Output of a DFT surrogate for real and hypothetical materials.

PaBe4Al4H3 in P4/mmm, #123 was studied in ML-r2SCAN, where its average volume per atom equals 11.4 Å³ per atom.

ZnCu2Ti3(PO4)6 in R3 was studied in ML-HSE06, where its average volume per atom equals 12.2 Å³ per atom.

Within ML-r2SCAN, Ti2Co2Ir2ZnAl in P-4m2, #115 is found to have an average volume per atom of 13.4 Å³ per atom.

La8Sn5Te in I-4, #82 was studied in ML-r2SCAN, where its average volume per atom equals 33.7 Å³ per atom.

Within ML-r2SCAN, Ra2MgTi3Sn3O15 in Pc is found to have an average volume per atom of 13.0 Å³ per atom.

Ga2Cu4Sb3As3 in Pmm2, #25 was studied in ML-r2SCAN, where its average volume per atom equals 20.9 Å³ per atom.

Ta5Pd4Sb4 in C2221, #20 was studied in ML-r2SCAN, where its average volume per atom equals 19.6 Å³ per atom.

SrNiPdP2 in I-4m2, #119 was studied in ML-r2SCAN, where its average volume per atom equals 16.8 Å³ per atom.

Within ML-r²SCAN+rVV10, ScTaAl2 in Fm-3m is found to have an average volume per atom of 17.5 Å³ per atom.

Within ML-r²SCAN+rVV10, C18H24F12N8MgP2 in P-1, #2 is found to have an average volume per atom of 9.37 Å³ per atom.

Rb8In32Te16P21N3 in P3 was studied in ML-r2SCAN, where its average volume per atom equals 30.5 Å³ per atom.

Y2SbTe4 in R-3m was studied in ML-r²SCAN+D4, where its average volume per atom equals 34.5 Å³ per atom.